Surrogate-model predictions

Q: What does ML-HSE06 give for P on Si's site next to interstitial Cr in Si-I?
A: The binding energy (positive if they attract) (P_Si(+1) + Cr_i(+1) → P_Si–Cr_i(+2)) is -0.44 eV.

Task: estimate the ML-HSE06 result for a nearest-neighbor pair of a Na interstitial and Lu replacing a Hf atom in monoclinic HfO2.
Answer: binding energy of the neutral pair 5.35 eV